Approximate values from a learned model for known or invented materials (not simulated directly):

ML-r2SCAN+rVV10 gives MgHg2BeS4 in I-42m (T = 300 K) a monoisotopic lattice thermal conductivity of 1.43 W/(m K).